Estimates, from a fitted model

Columns: ML-estimated thermal conductivity κ [W/m·K]; ML-estimated average atomic volume [Å³ per atom]
RbBaPS4: 0.95 28.1
Cu4 Ge3 S7: 2.27 18.85
Au1 Li1 O2: 6.0 11.10
PdBr4 (Pbca): 1.97 28.7
Cu1 O1 Sc1 Se1: 2.30 14.94
Br3 Mo3 O4 Tl1: 2.62 20.2
H4 Mn1 O6 S1: 1.60 9.76
Al2 P6 Sr5: 1.69 25.7